Surrogate-model predictions

surrogate HSE06 run on tetragonal InGaAs2 (P-4m2), fluorine–vacancy pair moving on the arsenic sublattice, ordered zinc-blende, +1 charge state finished: migration barrier = 2.36 eV
ML-HSE06 run on cubic In2O3, Ba_In-Sr_In pair finished: binding energy (positive if they attract) (Ba_In(-1) + Sr_In(-1) → Ba_In–Sr_In(-2)) = -0.3 eV
surrogate r2SCAN run on Sc2O3 (Ia-3), F migration by the vacancy mechanism, bixbyite, on O's site, paired with a vacancy of O, charge +1 finished: migration barrier = 2.22 eV
estimated HSE06 run on 4H-SiC (P63mc), Be on Si's site next to Na on C's site (remark: shallow levels aren't counted) finished: transition level below conduction band (0/-1) = 1.43 eV
ML-predicted r2SCAN run on ZnS (F-43m), Mo migration by the vacancy mechanism, zinc-blende, on Zn's site, paired with a vacancy of Zn, charge 0 finished: migration barrier = 1.78 eV
estimated HSE06 run on tetragonal rutile SnO2, complex formed by the oxygen vacancy and rhenium at the tin position finished: binding energy (positive if they attract) (Re_Sn(+3) + v_O(+2) → Re_Sn–v_O(+5)) = -2.01 eV
estimated HSE06 run on orthorhombic HfO2 (Pca21), Se_O-H_i pair (remark: shallow levels aren't counted) finished: transition level above valence band (+5/+3) = 0.89 eV
ML-estimated HSE06 run on monoclinic ZrO2, N_O-W_Zr pair finished: binding energy (positive if they attract) (N_O(+2) + W_Zr(+2) → N_O–W_Zr(+4)) = -0.43 eV
surrogate HSE06 run on alpha-quartz SiO2 (P3221), vacancy of Si next to interstitial Cr finished: binding energy (positive if they attract) (v_Si(-1) + Cr_i(+1) → v_Si–Cr_i(0)) = 6.51 eV
surrogate HSE06 run on beta-Ga2O3 (C2/m), In on Ga's site next to Zn on Ga's site finished: binding energy (positive if they attract) (between neutral defects) = 0.03 eV
ML-predicted r2SCAN run on cubic Ge (Fd-3m), magnesium–vacancy pair moving on the germanium sublattice, diamond-cubic, -3 charge state finished: migration barrier = 1.36 eV
ML-estimated HSE06 run on wurtzite GaN (P63mc), Fe_Ga-Y_Ga pair (remark: shallow levels aren't counted) finished: transition level above valence band (0/-1) = 2.7 eV
ML-estimated HSE06 run on wurtzite AlN (P63mc), W_Al-N_i pair finished: binding energy (positive if they attract) (Fermi level at the conduction band's bottom) = 1.08 eV
ML-HSE06 run on A-type La2O3, Na_La-O_i pair finished: binding energy (positive if they attract) (Na_La(-2) + O_i(-2) → Na_La–O_i(-4)) = -0.1 eV
ML-estimated r2SCAN run on CdTe (F-43m), Re migration by the interstitial mechanism, zinc-blende, charge +2 finished: migration barrier = 1.05 eV
estimated HSE06 run on theta-Al2O3 (C2/m), Re on Al's site next to a vacancy of O finished: binding energy (positive if they attract) (Re_Al(-1) + v_O(-1) → Re_Al–v_O(-2)) = 1.65 eV
ML-predicted r2SCAN run on cubic Cu2O (Pn-3m), platinum hopping between interstitial positions, cuprite, +1 charge state finished: migration barrier = 0.83 eV
estimated HSE06 run on h-BN (P63/mmc), F_N-W_B pair finished: binding energy (positive if they attract) (F_N(0) + W_B(+1) → F_N–W_B(+1)) = 3.24 eV
ML-HSE06 run on rock-salt MgO, C_O-Fe_Mg pair (remark: shallow levels aren't counted) finished: transition level above valence band (+7/+5) = 0.39 eV
ML-estimated HSE06 run on cubic GaAs, In_Ga-Ni_i pair finished: binding energy (positive if they attract) (In_Ga(0) + Ni_i(+2) → In_Ga–Ni_i(+2)) = 0 eV
surrogate r2SCAN run on AlAs (F-43m), Br migration by the interstitial mechanism, zinc-blende, charge -1 finished: migration barrier = 1.12 eV
surrogate HSE06 run on wurtzite ZnO (P63mc), S on O's site next to Ta on Zn's site finished: binding energy (positive if they attract) (between neutral defects) = -0.01 eV
ML-HSE06 run on rhombohedral LiTaO3 (R3c), ruthenium hopping between interstitial positions, rhombohedral, +2 charge state finished: migration barrier = 2.74 eV
ML-estimated HSE06 run on zinc-blende ZnSe (F-43m), B on Zn's site next to Sb on Zn's site finished: binding energy (positive if they attract) (B_Zn(+1) + Sb_Zn(+1) → B_Zn–Sb_Zn(+2)) = -0.06 eV
estimated HSE06 run on 2H-WSe2 (P63/mmc), Cd_W-H_i pair finished: binding energy (positive if they attract) (Fermi level at the valence band's top) = 0.45 eV
estimated HSE06 run on ZB InP, Ga_In-Sb_In pair finished: binding energy (positive if they attract) (between neutral defects) = 0.04 eV
ML-predicted HSE06 run on rhombohedral LaAlO3 (R-3c), Cu on La's site next to interstitial La finished: binding energy (positive if they attract) (Cu_La(-2) + La_i(+3) → Cu_La–La_i(+1)) = 2.76 eV
ML-predicted HSE06 run on zircon (ZrSiO4), Mo_Zr-P_Si pair finished: binding energy (positive if they attract) (Fermi level at mid-gap) = -0.17 eV
ML-HSE06 run on α-quartz GeO2 (P3121), interstitial Ni next to interstitial vanadium (V, which isn't a vacancy) finished: binding energy (positive if they attract) (between neutral defects) = 0.7 eV
ML-predicted HSE06 run on sinoite (Si2N2O), O_N-V_O pair (remark: shallow levels aren't counted) finished: transition level above valence band (-1/-2) = 6.06 eV
ML-estimated HSE06 run on cubic C (Fd-3m), silicon hopping between interstitial positions, diamond-cubic, +2 charge state finished: migration barrier = 2.74 eV
estimated HSE06 run on beta-Si3N4 (P63/m), Ge_Si-P_Si pair finished: binding energy (positive if they attract) (Ge_Si(-2) + P_Si(-3) → Ge_Si–P_Si(-5)) = -1.52 eV